K2SnO2S [Cmcm] was studied in ML-r²SCAN, where its hole mass equals 2.0 m_e.
Within ML-r²SCAN, GdRb3F6 [C2/m, No. 12] is found to have a hole mass of 19 m_e.
MoRbKSe4 [P1, No. 1] was studied in ML-r²SCAN+rVV10, where its hole mass equals 1.2 m_e.
Within ML-r²SCAN+U+rVV10, K2MoAt4F2 [C2/m] is found to have a hole mass of 1.2 m_e.
Ge16H14CuIN2S3 [P-1] was studied in ML-r²SCAN+rVV10, where its hole mass equals 2.7 m_e.
Within ML-r²SCAN, HgSnV6Ba6O24 [R-3m, No. 166] is found to have a hole mass of 9 m_e.
Within ML-r²SCAN+rVV10, Cs2Li7YBi4 [P21/c] is found to have a hole mass of 0.5 m_e.
Within ML-r²SCAN, NbAlN2 [P6_3/mmc, No. 194] is found to have a hole mass of 0.4 m_e.
Within ML-r²SCAN, CuLa2BaO5 [I4/mcm, No. 140] is found to have a hole mass of 5 m_e.
Within ML-r²SCAN+rVV10, MgCuAgSiTe3Se [P1, No. 1] is found to have a hole mass of 0.6 m_e.
Within ML-r²SCAN, BiZn2O2(AsO4) [Cmcm] is found to have a hole mass of 2.6 m_e.
BaSr2CaLa2Te8Pb2 [P-1, No. 2] was studied in ML-r²SCAN+rVV10, where its hole mass equals 0.7 m_e.
Al8CON6 [R3] was studied in ML-r²SCAN, where its hole mass equals 2.7 m_e.
C16H4N2Se2F6 [P-1, No. 2] was studied in ML-r²SCAN+rVV10, where its hole mass equals 4 m_e.
C10H11ClO4V [P2_1, No. 4] was studied in ML-r²SCAN+rVV10, where its hole mass equals 28 m_e.
Within ML-r²SCAN+rVV10, Sn2Cd29Li2Te32 [P-4m2, No. 115] is found to have a hole mass of 1.0 m_e.
Within ML-r²SCAN, Ca4NO2F3 [I-42d, No. 122] is found to have a hole mass of 6 m_e.
PbLu6Y2Ba3Se12O4 [Ima2, No. 46] was studied in ML-r²SCAN+rVV10, where its hole mass equals 1.0 m_e.
BaCaMgSb2 [Cmc21] was studied in ML-r²SCAN+rVV10, where its hole mass equals 0.4 m_e.
C2H10Li2N2O8S2 [C2/c, No. 15] was studied in ML-r²SCAN+rVV10, where its hole mass equals 14 m_e.
Within ML-r²SCAN, CdRb3H5 [I4/mcm, No. 140] is found to have a hole mass of 1.2 m_e.
Within ML-r²SCAN, La(SeO3)F [P21/m] is found to have a hole mass of 2.9 m_e.
Within ML-r²SCAN+rVV10, AgSr2N [R3m, No. 160] is found to have a hole mass of 2.1 m_e.
SrGaO4B [Pnma, No. 62] was studied in ML-r²SCAN, where its hole mass equals 4 m_e.